Surrogate-model predictions

Cu<sub>2</sub>CdSiTe<sub>4</sub>(001) (I-42m) deposited on Na<sub>2</sub>PtO<sub>2</sub>(001) (Immm); ML-predicted r2SCAN+rVV10; work of separation 0.47 J/m2
CoAl(110)/NiGe(111) (MnP type) interface; ML-predicted r2SCAN+rVV10 (remark: this method has passed no lab check, and failed one on pairs that react); work of separation 3.02 J/m2
NiSi<sub>3</sub>P<sub>4</sub>(100) (I-42m) deposited on C(110) (Fd-3m); ML-predicted r2SCAN+rVV10; work of separation 2.9 J/m2
MnIr(112) (P4/mmm) deposited on Ti<sub>5</sub>Al<sub>2</sub>C<sub>3</sub>(0001) (R-3m); ML-predicted r2SCAN+rVV10; work of separation 4.56 J/m2